Estimates for ideal, clean interfaces

NdZn(100) [Pm-3m] grown on Ti6Ge5(010) [Ibam] | ML-predicted r2SCAN+rVV10 | W_sep 2.67 J m⁻²
CuAu(101)/LaScO3(010) (orthorhombic perovskite type) | ML-predicted r2SCAN+rVV10 (remark: this method failed a lab check: a work of adhesion's change between two substrates) | W_sep 1.17 J m⁻²
Cu(110) [Fm-3m] grown on K2PtCl6(111) [Fm-3m] | ML-predicted r2SCAN+rVV10 (remark: this method failed a lab check: work of separation) | W_sep 1.01 J m⁻²
P42/mnm Ti2N(110) on R-3m Bi(01-12) | ML-predicted r2SCAN+rVV10 | W_sep 2.87 J m⁻²